# Output of a DFT surrogate for known or invented materials (not calculations)

At the ML-r2SCAN+rVV10 level, a film of cubic SrTiO3(100) on cubic CsH(100) (remark: this method failed a lab check) shows a work of separation (WoS) of 1.44 J/m².

According to ML-r2SCAN+rVV10, a film of rhombohedral Al2O3(0001) on orthorhombic Sr2Si(100) (remark: this method failed a lab check) has a work of separation (WoS) of 2.15 J/m².

According to ML-r2SCAN+rVV10, a film of cation-ordered rock-salt Li3NbO4(110) on rhombohedral RbTmO2(0001), lattice match 3 (remark: this method failed a lab check) has a work of separation (WoS) of 0.25 J/m².

According to ML-r2SCAN+rVV10, R-3m PdCoO2(0001) on Pm-3m MgAg(100) (remark: this method failed a lab check) has a work of separation (WoS) of 4.42 J/m².

According to ML-r2SCAN+rVV10, P21/c Ag2SiS3(001) on C2/c LuNbO4(110) (remark: this method failed a lab check) has a work of separation (WoS) of 0.78 J/m².

According to ML-r2SCAN+rVV10, a film of monoclinic Y2SiO5(10-1) on hexagonal Sm(0001) (remark: this method failed a lab check) has a work of separation (WoS) of 1.75 J/m².

At the ML-r2SCAN+rVV10 level, Pm-3m Na3OCl(100) on P-3m1 MgBr2(0001) (remark: this method failed a lab check) shows a work of separation (WoS) of 0.22 J/m².

At the ML-r2SCAN+rVV10 level, P4/nmm HfSiS(001) on I-4 Ti3Ge(110) (remark: this method failed a lab check) shows a work of separation (WoS) of 1.85 J/m².

According to ML-r2SCAN+rVV10, P4/mbm Hf3Ge2(100) on Fd-3m LaNi2(100) (remark: this method failed a lab check) has a work of separation (WoS) of 3.31 J/m².

According to ML-r2SCAN+rVV10, a film of trigonal HfSe2(0001) on rhombohedral CsGeI3(11-20), lattice match 2 (remark: this method failed a lab check) has a work of separation (WoS) of 0.14 J/m².

According to ML-r2SCAN+rVV10, a film of monoclinic CuNbO3(110) on tetragonal AgAlS2(110), lattice match 2 (remark: this method failed a lab check) has a work of separation (WoS) of 1.03 J/m².

According to ML-r2SCAN+rVV10, R-3c Ga2O3(0001) on Cmcm NbB(001) (remark: this method failed a lab check) has a work of separation (WoS) of 2.63 J/m².

According to ML-r2SCAN+rVV10, a film of cubic TbHg(100) on orthorhombic Ba2ZnBi2(110) (remark: this method failed a lab check) has a work of separation (WoS) of 1.21 J/m².

According to ML-r2SCAN+rVV10, P63/mmc Nb4AlC3(0001) on P63/mmc Ti2AlC(0001) (remark: this method failed a lab check) has a work of separation (WoS) of 4.99 J/m².

According to ML-r2SCAN+rVV10, a film of rhombohedral InSe(0001) on hexagonal Tc(0001), lattice match 3 (remark: this method failed a lab check) has a work of separation (WoS) of 1.32 J/m².

At the ML-r2SCAN+rVV10 level, Pnma CaTiO3(010) on P42/mnm SnS2(110) (remark: this method failed a lab check) shows a work of separation (WoS) of 0.55 J/m².

At the ML-r2SCAN+rVV10 level, a film of tetragonal CoGa3(111) on β-MoTe2(001), lattice match 2 (remark: this method failed a lab check) shows a work of separation (WoS) of 0.76 J/m².

At the ML-r2SCAN+rVV10 level, a film of tetragonal TaO2(100) on fcc Ni(110) (remark: this method failed a lab check) shows a work of separation (WoS) of 1.98 J/m².

At the ML-r2SCAN+rVV10 level, a film of tetragonal TaO2(100) on monoclinic AlGa3N4(010) [wurtzite (11-20)] (remark: this method failed a lab check) shows a work of separation (WoS) of 1.92 J/m².

According to ML-r2SCAN+rVV10, a film of rhombohedral Sr2NI(0001) on rhombohedral RbHoSe2(10-14), lattice match 2 (remark: this method failed a lab check) has a work of separation (WoS) of 0.17 J/m².

At the ML-r2SCAN+rVV10 level, R-3m NaHF2(11-20) on Pm-3m Sr3SnO(110), fit 3 (remark: this method failed a lab check) shows a work of separation (WoS) of 0.86 J/m².

At the ML-r2SCAN+rVV10 level, P-3m1 SnS2(0001) on I4/mmm Ba2ZrO4(110), fit 2 (remark: this method failed a lab check) shows a work of separation (WoS) of 0.32 J/m².

At the ML-r2SCAN+rVV10 level, a film of rhombohedral Al2O3(0001) on hexagonal WS2(0001) (remark: this method failed a lab check) shows a work of separation (WoS) of 0.45 J/m².

According to ML-r2SCAN+rVV10, Pnma YCuS2(001) on P63/mmc TiSe(10-10) (remark: this method failed a lab check) has a work of separation (WoS) of 0.70 J/m².

According to ML-r2SCAN+rVV10, P63/mmc Ti2InN(0001) on Fd-3m LuIr2(111) (remark: this method failed a lab check) has a work of separation (WoS) of 5.66 J/m².

According to ML-r2SCAN+rVV10, a film of orthorhombic Al2TiO5(010) on hexagonal K3Bi(0001) (remark: this method failed a lab check) has a work of separation (WoS) of 0.56 J/m².

According to ML-r2SCAN+rVV10, a film of bcc Li(110) on orthorhombic AlGaN2(100) [wurtzite (11-20)] (remark: this method failed a lab check) has a work of separation (WoS) of 1.96 J/m².

At the ML-r2SCAN+rVV10 level, a film of monoclinic MgWO4(110) on hexagonal MoTe2(0001) (remark: this method failed a lab check) shows a work of separation (WoS) of 0.28 J/m².

At the ML-r2SCAN+rVV10 level, a film of rutile CoF2(100) on tetragonal CuGaS2(110) (remark: this method failed a lab check) shows a work of separation (WoS) of 0.63 J/m².

At the ML-r2SCAN+rVV10 level, a film of rhombohedral RbNdSe2(0001) on hexagonal PbI2(0001) [4H polytype] (remark: this method failed a lab check) shows a work of separation (WoS) of 0.17 J/m².

At the ML-r2SCAN+rVV10 level, a film of rhombohedral BaTiF6(01-12) on orthorhombic Ag2BaSnSe4(010) (remark: this method failed a lab check) shows a work of separation (WoS) of 0.36 J/m².

At the ML-r2SCAN+rVV10 level, a film of α-Pt2Si(112) on rhombohedral BaGeF6(01-12) (remark: this method failed a lab check) shows a work of separation (WoS) of 0.35 J/m².